Machine-learning estimates for known or invented materials.

NaPS2 (space group P21/c, no. 14) / ML-r2SCAN+rVV10 / atomic volume 22.8 Å³ per atom
Sr3WO6 (space group R-3) / ML-r2SCANh / atomic volume 15.9 Å³ per atom